Machine-learning estimates, not calculations

{"compound": "silicon", "system": "Co atom at an interstitial site [-1]", "method": "surrogate r2SCAN", "migration energy [eV]": 0.32}
{"compound": "bixbyite Sc2O3", "system": "C_O-C_O pair", "method": "estimated HSE06", "remark": "shallow levels aren't counted", "E_C − ε(-1/-2) [eV]": 1.04}
{"compound": "ZnSe", "system": "0 state of vacancy-mediated Ni_Zn (V_Zn partner), zinc-blende", "method": "surrogate r2SCAN", "rate-limiting migration barrier [eV]": 1.47}
{"compound": "bixbyite Y2O3", "system": "Ta_Y substitution next to a zirconium atom occupying an yttrium site", "method": "estimated HSE06", "remark": "shallow levels aren't counted", "E(-1/-2) − E_VBM [eV]": 5.55}
{"compound": "GeO2", "space_group": "P42/mnm", "system": "interstitial Pt diffusion, rutile, charge +2", "method": "surrogate r2SCAN", "rate-limiting migration barrier [eV]": 1.27}
{"compound": "HfSiO4", "space_group": "I41/amd", "system": "one F atom in place of a host O atom with an interstitial Mn atom as its nearest neighbour", "method": "ML-predicted HSE06", "binding energy (positive if they attract) (F_O(-1) + Mn_i(-1) → F_O–Mn_i(-2)) [eV]": 0.49}
{"compound": "wurtzite GaN", "system": "Si_Ga-V_N pair", "method": "ML-HSE06", "remark": "shallow levels aren't counted", "transition level below conduction band (+4/+2) [eV]": 3.1}
{"compound": "ZrO2", "space_group": "P42/nmc", "system": "migration of interstitial Ti, tetragonal, charge +4", "method": "surrogate r2SCAN", "energy barrier for diffusion (excluding formation) [eV]": 2.39}